Estimated by a model fitted to DFT

compound & symmetry & system & theory & remark & result \\
\hline
hafnon, HfSiO4 & - & V_O vacancy beside Be substituting for Si & ML-estimated HSE06 & - & complex binding energy with E_F at the valence band's top 1.35 eV \\
4H-SiC & P63mc & complex of interstitial O and Au substituting for C at nearest-neighbour separation & ML-HSE06 & shallow levels aren't counted & -2/-3 charge-state transition energy above the VBM 2.85 eV \\
diamond & - & Ca_C-S_C pair & ML-HSE06 & - & binding energy (positive if they attract) (Fermi level at the valence band's top) 1.17 eV \\
zinc-blende GaAs & F-43m & Cu_Ga-Ge_Ga pair & surrogate HSE06 & - & reaction energy gain for Cu_Ga(-2) + Ge_Ga(+1) → Cu_Ga–Ge_Ga(-1) 0.58 eV \\
Hf0.5Zr0.5O2 in hafnia's polar orthorhombic form, with Hf and Zr in alternate (001) planes & - & Cu_Hf-Ti_Hf pair & ML-HSE06 & shallow levels aren't counted & ε(+1/0) referenced to the valence band edge 0.64 eV \\
h-BN & - & complex of Zn on the B sublattice and Cu substituting for B at nearest-neighbour separation & ML-predicted HSE06 & - & binding energy associated with Cu_B(+1) + Zn_B(0) → Cu_B–Zn_B(+1) 0.97 eV \\
wurtzite GaN & - & interstitial Cu with Cd substituting for Ga as its nearest neighbour & ML-predicted HSE06 & - & neutral-state association energy 3.54 eV \\
HfO2 & Pca21 & one Zr atom in place of a host Hf atom adjacent to P at a site normally held by O & estimated HSE06 & shallow levels aren't counted & transition level above valence band (+3/+1) 2.4 eV \\
tetragonal SrTiO3 & - & nearest-neighbor pair of phosphorus on the oxygen site and calcium on the strontium site & ML-estimated HSE06 & shallow levels aren't counted & thermodynamic charge transition level (+7/+5) from the valence band 1.04 eV \\
α-Al2O3 & - & Ge on Al's site next to interstitial Cl & ML-predicted HSE06 & - & complex binding energy for total charge +2 -0.24 eV \\
zinc-blende ZnS & F-43m & In occupying one Zn site next to Ga occupying one Zn site & surrogate HSE06 & - & binding energy with the Fermi level at the conduction band's bottom 0.38 eV \\
crystalline InGaZnO4, with Ga and Zn ordered in rows & - & complex of La in place of one Ga atom and a Re_Zn substitution & estimated HSE06 & shallow levels aren't counted & depth of the +4/+3 level below the CBM 2 eV \\